Surrogate-model predictions

cubic FeNi₃(110)/monoclinic SrBi₂O₄(100) was studied in surrogate r2SCAN+rVV10 (remark: this method failed a lab check: work of separation), where its work of separation (WoS) equals 1.33 J/m2.
Within surrogate r2SCAN+rVV10, orthorhombic SrRuO₃(010)/orthorhombic Cu₃Sn(001) is found to have a work of separation (WoS) of 1.7 J/m2.
tetragonal PbTiO₃(100)/orthorhombic ZnSb(100) was studied in surrogate r2SCAN+rVV10, where its work of separation (WoS) equals 0.41 J/m2.
hexagonal Ru(101̄1)/cubic LiBr(100) was studied in surrogate r2SCAN+rVV10 (remark: this method failed a lab check: work of separation), where its work of separation (WoS) equals 0.66 J/m2.
Within surrogate r2SCAN+rVV10, Pt(001) on KCl(001) (rock salt structure) (remark: this method failed a lab check: a work of adhesion's change between two substrates) is found to have an interfacial cleavage energy of 0.54 J/m2.
cubic CaTe(100)/cubic PbSe(111) was studied in surrogate r2SCAN+rVV10, where its work of separation (WoS) equals 0.33 J/m2.
tetragonal Mn₃Ga(001)/hexagonal Zn(0001) was studied in surrogate r2SCAN+rVV10, where its work of separation (WoS) equals 2.71 J/m2.
Within surrogate r2SCAN+rVV10, I4/m Hf5Te4(110) on P42/mnm MnO2(100) (remark: this method failed a lab check: work of separation) is found to have a work of separation (WoS) of 1.88 J/m2.
monoclinic TaSe₃(101̄)/rhombohedral KNdS₂(0001) was studied in surrogate r2SCAN+rVV10 (remark: this method failed a lab check: work of separation), where its work of separation (WoS) equals 0.35 J/m2.
P63/mmc TlInS2(0001) on F-43m CdTe(110) was studied in surrogate r2SCAN+rVV10, where its work of separation (WoS) equals 0.34 J/m2.
Within surrogate r2SCAN+rVV10, rhombohedral LiPb(112̄0)/orthorhombic Ag₂GeS₃(110) (remark: this method failed a lab check: work of separation) is found to have a work of separation (WoS) of 1.08 J/m2.
tetragonal BaNb₇O₉(001)/orthorhombic SrN₆(011) was studied in surrogate r2SCAN+rVV10 (remark: this method failed a lab check: work of separation), where its work of separation (WoS) equals 0.82 J/m2.
tetragonal ZrSiS(001)/kesterite Cu₂ZnSnS₄(100) was studied in surrogate r2SCAN+rVV10 (remark: this method failed a lab check: work of separation), where its work of separation (WoS) equals 0.32 J/m2.
a Nb(110)/TiSi(210) (FeB structure) stack was studied in surrogate r2SCAN+rVV10 (remark: this method has passed no lab check, and failed one on pairs that react), where its interfacial cleavage energy equals 3.68 J/m2.
cubic ZrMo₂(100)/orthorhombic Cu₂GeTe₃(101) was studied in surrogate r2SCAN+rVV10, where its work of separation (WoS) equals 3.29 J/m2.
Within surrogate r2SCAN+rVV10, cubic LuPd(110)/orthorhombic Fe₃C(010) is found to have a work of separation (WoS) of 3.03 J/m2.